Values estimated by a neural network for known or invented materials

CoPd$_{3}$ (space group No. 166) by ML-r²SCAN -> atomic volume 14.2 Å³/atom